Formula; Theory; Remark; Work of separation (WoS) [J m⁻²]
Ba(110) on MgO(110) (rock salt structure); ML-r2SCAN+rVV10; this method failed a lab check; 1.46
La(111) on SrMoO4(001) (scheelite structure); ML-r2SCAN+rVV10; this method failed a lab check; 1.59
Os(0001) on a rock salt-structured NbC(001) substrate; ML-r2SCAN+rVV10; this method failed a lab check; 3.68
Fe(110) on a MnP-structured PtSi(111) substrate; ML-r2SCAN+rVV10; this method failed a lab check; 3.69
Ir(111) on a TiAl-terminated antiperovskite-structured Ti₃AlC(001) substrate; ML-r2SCAN+rVV10; this method failed a lab check; 4.90
Cu(001) on a W5Si3-structured Mo₅Si₃(101) substrate; ML-r2SCAN+rVV10; this method failed a lab check; 3.55
Re(0001) on a monoclinic tungsten trioxide-structured WO₃(001) substrate; ML-r2SCAN+rVV10; this method failed a lab check; 1.21
Al(111) on a rock salt-structured VN(001) substrate; ML-r2SCAN+rVV10; this method failed a lab check; 1.45
Co(0001) on a β-NaFeO2-structured LiGaO₂(100) substrate; ML-r2SCAN+rVV10; this method failed a lab check; 1.96
V(110) on a molybdenum disilicide-structured WSi₂(001) substrate; ML-r2SCAN+rVV10; this method failed a lab check; 4.86
Na(110) on VC(110) (rock salt structure); ML-r2SCAN+rVV10; this method failed a lab check; 1.71
Ru(0001) on a TaN-terminated ε-Fe2N-structured Ta₂N(112̄1) substrate; ML-r2SCAN+rVV10; this method failed a lab check; 4.96